Neural-network predictions (not calculations)

Task: estimate the ML-DFT-r2SCAN result for orthorhombic Ru3Ti2 [Cmcm].
Answer: universal elastic anisotropy (A_U) 0.22

Q: What does ML-DFT-r2SCAN give for orthorhombic AlMg14CsO16 [Pmmm]?
A: The ZPVE is 73 meV/atom.

Q: What does ML-DFT-r2SCAN give for triclinic Ni3Re6In3Mg8 [P1]?
A: The total DOS at the Fermi energy is 0.46 per eV per atom.

Task: estimate the ML-r²SCAN+U result for monoclinic ReRb2F7 [C2/c].
Answer: net magnetic moment μ 0.04 μ_B/atom